Estimates for ideal, clean interfaces

compound & method & remark & work of separation [J/m²] \\
\hline
TmTl(111)/KF(100) interface & ML-predicted r2SCAN+rVV10 & this method failed a lab check: work of separation & 0.58 \\
Ti$_5$Si$_3$(10-10)/AuZn(110) interface & ML-predicted r2SCAN+rVV10 & - & 3.48 \\
Au(110)/TaAs(001) interface & ML-predicted r2SCAN+rVV10 & - & 3.35 \\
Si$_2$N$_2$O(100)/SnWO$_4$(010) interface & ML-predicted r2SCAN+rVV10 & - & 1.43 \\
ScS(100)/KErTe$_2$(11-20) interface & ML-predicted r2SCAN+rVV10 & this method failed a lab check: work of separation & 0.6 \\
V$_8$N(100)/CaO$_2$H$_2$(0001) interface & ML-predicted r2SCAN+rVV10 & this method failed a lab check: work of separation & 0.83 \\
P6/mmm YB2(10-11) on Pm-3n W(110) & ML-predicted r2SCAN+rVV10 & - & 3.53 \\
ZrSi$_2$(010)/Pt(100) interface & ML-predicted r2SCAN+rVV10 & - & 5.45 \\